Estimates, from a fitted model

Columns: ML-estimated bandgap [electron volts]; ML-estimated bulk modulus [GPa]; ML-estimated thermal conductivity λ [W/(m K)]
Rb₂AgIBr₂ | 3.35, 16, 0.352
TlCeCdSe₃ | 1.77, 35, 0.77
MgCeCuS₃ | 1.83, 68, 1.31
KHgBr₃ | 3.10, 17, 0.360
Zn₂VO₃(PO₄) | 3.16, 79, 2.33
Nd₃Si₅N₉O | 3.82, 160, 4.94
CuSbSe₁.₃PbS₁.₇ | 1.04, 36, 0.55
Ce₃.₇₅Sc₀.₂₅InSbTe₉ | 0.57, 45, 0.487